Task: estimate the ML-r²SCAN result for Ti2AlN on InGaP2(110).
Answer: specific interfacial energy -0.57 J/m²

Task: estimate the ML-r²SCAN+U+rVV10 result for V3SBr6Cl (space group No. 8).
Answer: hole effective mass m_p* 6.5 m0

Task: estimate the ML-r²SCAN result for the (0001) face of Au2Ti3C2 (space group No. 164).
Answer: vacuum work function 3.95 eV

Q: What does ML-r²SCAN with HSE06's shift give for amorphous Si45Se47Te8 (remark: a learned potential made the glass; this method failed a lab check)?
A: The estimated Tauc-plot optical bandgap is 1.98 eV.

Task: estimate the ML-r²SCAN result for In7Y11Sb2O27 (space group No. 81).
Answer: ion-clamped dielectric constant 5.11

Task: estimate the ML model of a dielectric-dependent hybrid + SOC result for β-Al0.5In0.25Ga1.25O3/β-AlGaO3 on β-Al1.5In0.25Ga0.25O3(001) (remark: this method failed a lab check).
Answer: conduction band discontinuity ΔE_c (positive if higher in β-AlGaO3) 0.79 eV

Task: estimate the ML-r²SCAN+rVV10 result for F-43m AlP(110) on C2/m Ga2Si2O7(110) (remark: this method failed a lab check).
Answer: ideal work of separation 1.16 J/m²

Task: estimate the ML-r²SCAN with hybrid band edges result for amorphous Sr2Ta2O7 on GaN (remark: a learned potential made the glass; this method failed a lab check).
Answer: electron barrier height 1.87 eV